compound; method; remark; unrelaxed interfacial separation energy per unit area [J m⁻²]
film of Au3La on HfSiO4, with 2 interfacial O atoms per nm²; ML-r²SCAN; a learned potential made the glass; 1.90